Estimates for ideal, clean interfaces

compound & method & remark & ideal work of separation [J/m2] \\
\hline
cubic ZrO₂(110) with a tetragonal RuIn₃(101) overlayer & surrogate r2SCAN+rVV10 & - & 0.93 \\
cubic ZrIr₃(111) with a cubic La(100) overlayer & surrogate r2SCAN+rVV10 & - & 3.63 \\
TiSi₂(010) (Cmcm) with a cubic LaNi₂(110) overlayer & surrogate r2SCAN+rVV10 & - & 3.58 \\
P-3m1 CaMg2N2(0001) on P63mc InN(0001)A & surrogate r2SCAN+rVV10 & - & 2.29 \\
Pm-3m ZrIr3(100) on Fm-3m Pd(111) & surrogate r2SCAN+rVV10 & - & 4.9 \\
L12 NbRh₃(111) with a fcc Pt(100) overlayer & surrogate r2SCAN+rVV10 & - & 4.9 \\
Zn(0001) on ZnTiO3(10−14) (ilmenite structure) & surrogate r2SCAN+rVV10 & this method failed a lab check: a work of adhesion's change between two substrates & 0.63 \\
rhombohedral B(11-20) with a cubic RbAu(110) overlayer & surrogate r2SCAN+rVV10 & - & 1.32 \\